Output of a DFT surrogate for materials that may not exist:

## Mg3Ag12Al [P4/mmm]
ML-r²SCAN results
shear modulus G: 27.1 GPa

## Dy2Fe12Al5 [R3m]
ML-LDA results
shear modulus G: 73 GPa

## GeS₃Sn₂Y₆ [P1]
ML-r²SCAN results
shear modulus G: 42.2 GPa

## In₇Ti₉ [I4̄2m]
ML-GGA-PBEsol results
shear modulus G: 46.5 GPa

## Cu₆P₅Sr₂ [I4/mmm]
ML-GGA-PBEsol results
shear modulus G: 51 GPa

## AlIn₂MnS₆ [C2/c]
ML-r2SCAN+rVV10 results
shear modulus G: 26.5 GPa

## EuGa₂IrPt₆Sb [P4/mmm]
ML-r²SCAN results
shear modulus G: 58 GPa

## CoRh₂Ti [P4/mmm]
ML-r²SCAN results
shear modulus G: 102 GPa